| Compound | Space group | Method | Real dielectric function ε1(633 nm) |
|---|---|---|---|
| GdMnGaSi2Ge | I4/mmm | ML-r2SCAN | 5.1 |
| Ni₃RhSi₂ | Pmc2₁ | ML-r2SCAN | 2.2 |
| LaY2H6 | P-62m | ML-r2SCAN | 4.3 |
| AgAu₅Zn₆ | Cmmm | ML-r2SCAN | -12.6 |